# Values estimated by a neural network (not first-principles results)

Calculations on a dilute Al solute in hexagonal Co (space group P63/mmc) with ML-r2SCAN meta-GGA yield an enthalpy of solution from the pure element of -0.83 eV.